Estimates, from a fitted model

# ML-estimated ionization energy [eV]; ML-estimated thermal conductivity λ [W/(cm K)]
CH5N2SnCl3 is 6.83 0.0109
CH6NSnF3 is 7.38 0.0107
Si0.9Zr0.1O2 is 9.21 0.0484
CCuNO is 6.33 0.0216
TeF2 is 7.12 0.0189
In6AsP5 is 5.67 0.161
Ga0.95Fe0.05I3 is 6.40 0.0116
Ir0.201Rh0.469S2 is 5.68 0.083
F2Se is 8.13 0.0159
PSe6IF6 is 6.85 0.0074
TeBr2 is 6.25 0.0097
Zr0.8835Hf0.0465Se2 [P-3m1] is 6.13 0.0498
BaHg2P2 is 4.46 0.0185
VAgS16F6 is 6.45 0.0142
WH5CI3O2 is 5.80 0.0126
Na3Cs2BeCl7 is 7.22 0.0059
Te0.4Eu0.6AgP is 4.07 0.0115
C6Br6 is 6.29 0.0270
C2Mg1.4Sn0.6 is 5.15 0.079
RbCuC3S3N3 is 6.18 0.0159
CsK2P is 1.74 0.0074